Estimated by a model fitted to DFT

Q: What does ML-predicted r2SCAN+rVV10 give for tetragonal TiAl(110) on top of orthorhombic BaMgF4(010) (remark: this method failed a lab check: work of separation)?
A: The work of separation is 0.7 J/m².